# Surrogate-model predictions for materials that may not exist (not calculations)

Calculations on R-3m Sr3P2O8(01-12)/F-43m TiNiSn(110) with ML-r2SCAN+rVV10 (remark: this method failed a lab check) yield a work of separation of 1.2 J/m².

Calculations on a (001)-oriented Rb3SmP2Se8 surface (No. 4) with ML-r2SCAN+rVV10 yield a surface energy of 0.3 J/m².

Calculations on a (30-2)-oriented Tl3In3Te10 surface (No. 2) (from the bulk band edges) with ML-HSE yield an ionization potential of 5.2 eV.

Calculations on Tl(0001) in contact with YOF(0001) with ML-r2SCAN+rVV10 with HSE06 band edges yield an electron barrier of 2.4 eV.

With ML-r²SCAN, we obtain for Mg2ScInS4 (I-42m) a formation energy of -1.5 eV per atom.

With ML-r2SCAN+rVV10, we obtain for Sr2LaInSe4 (No. 10) a formation energy of -1.9 eV per atom.

Calculations on amorphous Sn0.95Ta0.05O2.025 with ML-r2SCAN with HSE06's shift (remark: a learned potential made the glass; this method failed a lab check) yield an estimated Tauc gap of 2.4 eV.

Calculations on Tb2Ni2Sn (No. 127) with ML-r²SCAN yield a bulk modulus of 93 GPa.